Within ML-DFT (r2SCAN), a neutral vacancy on the Nb sublattice (VNb) in tetragonal Ti-Nb-Au compound Ti5Nb4Au [P4/mmm] (Nb-rich) is found to have a Δμ_tot of 0.16 μB.

Within ML-DFT (r2SCAN), a neutral vacancy on the Sn sublattice (VSn) in monoclinic calcium tin oxide (CaSnO3) [C2/c] (Sn-rich) is found to have a Δμ_tot of 0.00 μB.

Within ML-DFT (r2SCAN), a neutral vacancy on the Al sublattice (VAl) in orthorhombic Mn-Pd-Al compound Mn2Pd7Al3 [Fmmm] (Al-rich) is found to have a Δμ_tot of 0.02 μB.

Within ML-DFT (r2SCAN), a neutral vacancy on the B sublattice (VB) in cubic ruthenium cobalt boride (RuCo10B3) [Fm-3m] (B-rich) is found to have a Δμ_tot of 2.36 μB.

Within ML-DFT (r2SCAN), a neutral vacancy on the Sr sublattice (VSr) in orthorhombic strontium titanium oxide (SrTi4O9) [Pmmn] (Sr-rich) is found to have a Δμ_tot of 0.04 μB.

A neutral vacancy on the O sublattice (VO) in Ca3In2Ge3O12 garnet (O-rich) was studied in ML-DFT (r2SCAN), where its Δμ_tot equals 0.00 μB.

Within ML-r2SCAN+U, a neutral vacancy on the O sublattice (VO) in orthorhombic Cr2GeO4 [Fddd] (O-rich) is found to have a Δμ_tot of 0.00 μB.

A neutral vacancy on the Si sublattice (VSi) in hexagonal molybdenum nickel silicide (Mo2Ni3Si) [P6_3/mmc] (Si-rich) was studied in ML-DFT (r2SCAN), where its Δμ_tot equals 0.03 μB.

A neutral vacancy on the Cu sublattice (VCu) in cubic magnesium copper silicide (MgCu4Si) [F-43m] (Cu-rich) was studied in ML-DFT (r2SCAN), where its Δμ_tot equals -0.01 μB.

A neutral Hf vacancy in Mo2Hf3N4 [P-3m1] (Hf-rich) was studied in ML-DFT (r2SCAN), where its Δμ_tot equals 0.01 μB.

A neutral vacancy on the Mg sublattice (VMg) in tetragonal copper magnesium indium telluride (CuMg2InTe4) [I-42m] (Mg-rich) was studied in ML-r2SCAN+rVV10, where its Δμ_tot equals 0.29 μB.

A neutral vacancy on the B sublattice (VB) in trigonal Sc2B4O9 [P-3c1] (B-rich) was studied in ML-DFT (r2SCAN), where its Δμ_tot equals 0.98 μB.

Within ML-DFT (r2SCAN), a neutral vacancy on the Ba sublattice (VBa) in cubic barium nickel antimonide (BaNi4Sb12) [Im-3] (Ba-rich) is found to have a Δμ_tot of 0.01 μB.

Within ML-DFT (r2SCAN), a neutral Ga vacancy in Y3Ga5O12 [Ia-3d] (Ga-rich) is found to have a Δμ_tot of 0.98 μB.

A neutral Si vacancy in BaRhSi [P213] (Si-rich) was studied in ML-DFT (r2SCAN), where its Δμ_tot equals -0.01 μB.

Within ML-DFT (r2SCAN), a neutral Ge vacancy in BaAg2GeS4 [I-42m] (Ge-rich) is found to have a Δμ_tot of 0.00 μB.

Within ML-DFT (r2SCAN), a neutral vacancy on the O sublattice (VO) in monoclinic GdMgB5O10 [P2_1/c] (O-rich) is found to have a Δμ_tot of -0.01 μB.

Within ML-r2SCAN+rVV10, a neutral vacancy on the Te sublattice (VTe) in orthorhombic ordered HgTe0.75Se0.25 [Pmm2] (Te-rich) is found to have a Δμ_tot of 0.00 μB.

Within ML-DFT (r2SCAN), a neutral vacancy on the O sublattice (VO) in triclinic titanium niobium molybdenum oxide (Ti3Nb8Mo2O16) [P-1] (O-rich) is found to have a Δμ_tot of 0.01 μB.

A neutral vacancy on the Sn sublattice (v_Sn) in tetragonal Sc-V-Sn compound Sc4VSn3 [I4/mmm] (Sn-rich) was studied in ML-r2SCAN+rVV10, where its Δμ_tot equals 0.11 μB.

Within ML-r2SCAN+U, a neutral vacancy on the O sublattice (VO) in tetragonal strontium nickel oxide (Sr2NiO4) [I4/mmm] (O-rich) is found to have a Δμ_tot of 1.13 μB.

A neutral vacancy on the Si sublattice (VSi) in hexagonal La5Si3P [P6_3/mcm] (Si-rich) was studied in ML-DFT (r2SCAN), where its Δμ_tot equals 0.04 μB.

A neutral vacancy on the O sublattice (VO) in monoclinic scandium aluminum titanium oxide (ScAlTiO5) [P2_1/c] (O-rich) was studied in ML-DFT (r2SCAN), where its Δμ_tot equals 0.00 μB.

Within ML-DFT (r2SCAN), a neutral vacancy on the Pd sublattice (VPd) in monoclinic nickel palladium germanide (NiPdGe2) [P2_1/m] (Pd-rich) is found to have a Δμ_tot of 0.00 μB.